Machine-learning estimates, not calculations

## monoclinic HfO2, first-neighbour pair formed by a single Fe interstitial and N substituting for O
estimated HSE06 results
remark: shallow levels aren't counted
ε(+3/+2) referenced to the valence band edge: 1.28 eV

## wurtzite GaN in P63mc, nearest-neighbor pair of interstitial K and Ca substituting for Ga
surrogate HSE06 results
pair binding energy for a Fermi level at the valence band's top: 0.33 eV

## 4H-SiC in P63mc, substitutional Sb on the C site adjacent to Cl substituting for C
ML-HSE06 results
binding energy (positive if they attract) (between neutral defects): 0.73 eV

## baddeleyite (ZrO2), nearest-neighbor pair of S substituting for O and a Ba_Zr substitution
ML-HSE06 results
remark: shallow levels aren't counted
ε(+4/+2) − E_V: 1.66 eV